ML estimates for materials that may not exist.

At the ML-r2SCAN level, V4AgSbC2 (P-6m2) shows a luminous transmittance of a 10 nm thick film of 23.4 %.
According to ML-r2SCAN, GdAl2Zn4Ag6 (P-4m2) has a luminous transmittance of a 10 nm thick film of 24.6 %.
At the ML-r2SCAN level, Y2RuPdAl4 (Amm2) shows a luminous transmittance of a 10 nm thick film of 29.0 %.
At the ML-r2SCAN level, BaZn11Ga (C2/m) shows a luminous transmittance of a 10 nm thick film of 11.0 %.
At the ML-r2SCAN level, Hf4Fe3Zn (P4/mmm) shows a luminous transmittance of a 10 nm thick film of 22.7 %.
According to ML-r2SCAN, TbTi4Ni12Bi3N9 (C2) has a luminous transmittance of a 10 nm thick film of 26.6 %.
At the ML-r2SCAN level, Ba2Ag3Zn4Ga (P-4m2) shows a luminous transmittance of a 10 nm thick film of 28.7 %.
At the ML-r2SCAN level, SrMg2Ge2 (Pmm2) shows a luminous transmittance of a 10 nm thick film of 23.4 %.
According to ML-r2SCAN, Ir2Pt6BeSi3 (Cmmm) has a luminous transmittance of a 10 nm thick film of 20.2 %.
According to ML-r2SCAN, Y3Fe15Co6B4Pd6 (Immm) has a luminous transmittance of a 10 nm thick film of 22.1 %.
According to ML-r2SCAN, LaPt4Zn2 (I4/mmm) has a luminous transmittance of a 10 nm thick film of 21.1 %.
According to ML-r2SCAN, Zr4Al3In2GaNi8 (Cm) has a luminous transmittance of a 10 nm thick film of 21.3 %.
At the ML-r2SCAN level, YMo2Hg2 (I4/mmm) shows a luminous transmittance of a 10 nm thick film of 15.4 %.
At the ML-r2SCAN level, Mg8Al2Ag (Immm) shows a luminous transmittance of a 10 nm thick film of 13.1 %.
At the ML-r2SCAN+rVV10 level, Gd6IrSe3Te2 (C2/m) shows a luminous transmittance of a 10 nm thick film of 59.1 %.
According to ML-r2SCAN, Ca8Zr14Ta28Zn21In8 (P4/mmm) has a luminous transmittance of a 10 nm thick film of 23.3 %.